| formula | space group | method | ε″ (interband, 1.5 eV) |
|---|---|---|---|
| Ba₂MgSc₁₃Zn₁₀Rh₄ | No. 1 | ML-r2SCAN | 21.8 |
| YUSnBi₄ | No. 139 | ML-r2SCAN+rVV10 | 28.7 |
| W₁₀GeZn₅ | No. 97 | ML-r2SCAN | 32.5 |
| NdDy₇Zn₇Ir₇ | No. 65 | ML-r2SCAN | 27.3 |
| LaNiPtSbP | No. 129 | ML-r2SCAN | 17.7 |
| Ca2NiCu3Ga4 | P-4m2 | ML-r2SCAN | 19.2 |
| La₁₀As₁₁W₂Au₁₂ | No. 72 | ML-r2SCAN+rVV10 | 15.8 |
| NiCu₂InZn | No. 123 | ML-r2SCAN | 10.0 |
| YCo₄Al₈ | No. 139 | ML-r2SCAN | 19.9 |
| Co₈Ge₂PdPt₃ | No. 119 | ML-r2SCAN | 31.2 |
| Zr2MnAl3 | P63/mmc | ML-r2SCAN | 27.9 |
| Zr₃Mo₄ | No. 123 | ML-r2SCAN | 29.8 |
| Lu₃GaPO | No. 11 | ML-r2SCAN | 12.0 |
| Ca₂FeSnN | No. 123 | ML-r2SCAN | 16.5 |
| Sc₅S₄ | No. 87 | ML-r2SCAN | 16.8 |
| Sr₂Al₆Zn₄Ga₆Ag₃ | No. 10 | ML-r2SCAN | 41.0 |